* Bi2CuHfO6 [P2_1/c]: ML-r2SCAN shifted to the HSE06 gap refractive index extrapolated to infinite wavelength 2.3
* TiRuSe [Pnma]: ML-r2SCAN meta-GGA bulk-to-shear modulus ratio 2.5
* TiVO4(NO3) [Pcca]: ML-r2SCAN+rVV10 energy of the next same-spin conduction band above the lowest conduction band 0.0 eV
* NiRuTeO6 [P4_2nm], 300 K: ML-r2SCAN meta-GGA Λ_median of heat-carrying phonons 91 nm
* W3Zr4Bi2 [C2]: ML-r2SCAN meta-GGA ε″ (interband, 3 eV) 20
* Sr3Ga4Al7 [C2/m]: ML-r2SCAN meta-GGA speed of sound (transverse waves) 3.2 km/s
* WO(VO4) [Pna2_1], (010)-oriented surface: ML-r2SCAN+U scalar surface stress ½ Tr f (positive if tensile) 0.6 N/m
* Sn2Al10Re3Mn [R-3m]: ML-r2SCAN meta-GGA spontaneous magnetization 0.01 T
* Ag3BiSe4 [P2/c]: ML-r2SCAN+rVV10 ρλ product along the best axis 22 ×10⁻¹⁶ Ω m²
* Mg2Pd9Al [P4/mmm]: ML-r2SCAN meta-GGA αs (opaque sample) 33 %
* ordered K2.25Rb0.75EuV2O8 [P-3m1]: ML-r2SCAN+U logarithmic volume derivative of the magnetic moment 0.1
* Y2FeZr4Ge3 [C2/c]: ML-r2SCAN meta-GGA rms band velocity at the Fermi level 2.0 ×10⁵ m/s
* ordered Ti1.5Zr0.5GaN [P3m1]: ML-r2SCAN meta-GGA mean sound velocity vm 4.8 km/s
* Sr3Ti2Fe2CoSn4O18 [P-1]: ML-r2SCAN+U highest Γ-point LO phonon wavenumber 756 1/cm
* PdCoO2(01-12) contact on MnF2(100): ML-r2SCAN+rVV10 with HSE06 band edges (remark: this method failed a lab check) ΦBp 2.1 eV
* BaCaRaAs2 [Cmc2_1]: ML-r2SCAN+rVV10 and r2SCAN ⟨ħω_LO⟩ 18 meV
* Ba4BiAsO [I4mm]: ML-r2SCAN+rVV10 vibrational free energy F_vib at T = 1000 K -542 meV/atom
* Ta7SbO20 [P6_3/mmc]: ML-r2SCAN+rVV10 shifted to the HSE06 gap ordinary refractive index at 589 nm 2.1
* GeP [Fm-3m]: ML-r2SCAN meta-GGA ε″ (interband, 3 eV) 16
* C18H20CuTi6O8 [P-1]: ML-r2SCAN+rVV10 Debye characteristic temperature 383 K
* amorphous gallium-iron-carbon-nitrogen (41 at.% Ga, 15 at.% Fe, 6 at.% C and 38 at.% N, 2.798 g/cc): ML-r2SCAN with HSE06's shift (remark: a learned potential made the glass; this method failed a lab check) n at 633 nm 2.65
* P-43m Cu3TaTe4(110) on Pbcm TlF(100), fit 2: ML-r2SCAN+rVV10 potential step due to the interface dipole 0.8 eV
* CsHPO3La [P-1]: ML-r2SCAN meta-GGA splitting between the lowest and second-lowest conduction bands 0.1 eV
* AlIn4CuPt [Fmmm]: ML-r2SCAN meta-GGA αs (opaque sample) 26 %